SnSi7O16 [P3121], neutral V_{Sn} center, Sn-rich; ML-DFT (r2SCAN); formation energy E_f 10.48 eV
CsHgInF6 [P-31c]; ML-DFT (r2SCAN); me* 0.74 m₀
Mg(10-11)/SnS(100); ML-r2SCAN+rVV10 with HSE06 band edges (remark: this method failed a lab check); barrier height ΦBn 0.30 eV
BaGe/BAs(001) interface; ML-DFT (r2SCAN); interfacial energy γ -0.38 J m⁻²
stannite-type Cu2ZnGeTe4, Cu–Zn antisite pair, charge: 0; ML-r2SCAN+rVV10; defect formation energy E_form of a closely spaced antisite pair 0.08 eV
Sr4ZnO5 [I4]; ML-DFT (r2SCAN); hole effective mass 3.00 m₀
amorphous Si75Al25 oxynitride with 10% N; ML-DFT (r2SCAN) (remark: a learned potential made the glass); estimated band gap including tail states 4.21 eV
AgScCr2O8 [I-4m2], Ag diffusion via vacancies, ion charge: 1, path: the easiest; ML-r2SCAN on a learned potential's paths; diffusion energy barrier 1.55 eV
LaInO3/Sr0.5Pb0.5SnO3 heterostructure (substrate: Sr0.5Pb0.5SnO3(001)); an ML model of a dielectric-dependent hybrid+SOC (remark: this method failed a lab check); ΔEc (Sr0.5Pb0.5SnO3 relative to LaInO3) -1.38 eV
c-BN, B diffusion via vacancies, ion charge: 3, path: the easiest; ML-r2SCAN on a learned potential's paths; diffusion energy barrier 3.71 eV
CaLaHfB3N6 [P-1]; ML-r2SCAN+rVV10; ΔEf -1.57 eV/atom
La2O2Se [P-3m1], Zr_{La} center; ML-r2SCAN with HSE06 band edges (remark: further charges may be stable); (1+/0) donor level above the valence band 2.92 eV
AlI3 [P21/m], (001) surface; ML-r2SCAN+rVV10; ionization potential 6.51 eV
amorphous La-Y-Sr-O-N (cation ratio La:Y:Sr = 55:35:10, N/(N+O) = 0.2); ML-r2SCAN with HSE06's shift (remark: a learned potential made the glass; this method failed a lab check); estimated Tauc bandgap Eg 3.07 eV
amorphous BSiAlOx (B:Si:Al = 43:31:26); ML-DFT (r2SCAN) (remark: a learned potential made the glass); total dielectric constant (electronic + ionic) 4.33
CaNbAsO6 [P-31c], V_{As} center; ML-DD-RSH-CAM (remark: further charges may be stable); (0/1-) acceptor level above the valence band 3.34 eV
amorphous TePbOx (Te:Pb = 65:35); ML-r2SCAN with HSE06's shift (remark: a learned potential made the glass; this method failed a lab check); estimated Tauc bandgap Eg 3.53 eV
amorphous Si64Al31Ca5 oxynitride with 11% N; ML-r2SCAN+rVV10 (remark: a learned potential made the glass); Young's modulus 97 GPa
monolayer SnO on NbS2; ML-r2SCAN+rVV10; work of separation without relaxation 0.30 J m⁻²
CuPd2Se4 [Fd-3m]; ML-DFT (r2SCAN); Drude plasma energy ħΩ_p 2.99 eV
ML MoSSe (Se side down) on a Mo(110) electrode; ML-r2SCAN+rVV10; work of separation without relaxation 1.60 J m⁻²
Mg4PdNi [C2/m]; ML-DFT (r2SCAN); ΔEf -0.28 eV/atom
LiScPtSi [F-43m], (331)-oriented surface; ML-DFT (r2SCAN); ionization potential 3.18 eV
Ag, Cu in dilute solid solution; ML-DFT (r2SCAN); E_sol relative to the pure solute element 0.42 eV
amorphous silicon gallium oxide (Ga/(Si+Ga) = 0.13); ML-r2SCAN+rVV10 (remark: a learned potential made the glass); energy of formation from the elements -2.84 eV/atom
Sc2(CN2)3 [P-3]; ML-DFT (r2SCAN); lattice contribution to the thermal conductivity at 300 K (directional average, single isotope per element, r2SCAN + BTE) 5.0 W/(m K)
Pnma Sb2S3(100) on R-3m KYS2(10-11); ML-r2SCAN+rVV10 with HSE06 band edges; ΔEv (Sb2S3 relative to KYS2) 0.37 eV
amorphous Ge–As–S (21 at.% Ge, 29 at.% As and 50 at.% S); ML-r2SCAN+D3 (remark: a learned potential made the glass); form. energy -0.13 eV/atom
PbGe3O8 [Cmmm], (010)-oriented surface, from the bulk band edges; ML-hybrid DFT (HSE06); ionization potential 8.87 eV
Sr3Ta on amorphous ZrO2; ML-DFT (r2SCAN) (remark: a learned potential made the glass; this method failed a lab check); effective gate work function φm,eff 3.54 eV
CsAcZnSe3 [P-4m2], (113)-oriented surface, from the bulk band edges; ML-hybrid DFT (HSE06); ionization potential 5.17 eV
InAlN (In fraction 0.3125)/InGaN (In fraction 0.375) heterostructure (substrate: GaN(0001)); ML-HSE06+SOC (remark: this method failed a lab check); ΔEv (In0.3125Al0.6875N relative to In0.375Ga0.625N) -0.38 eV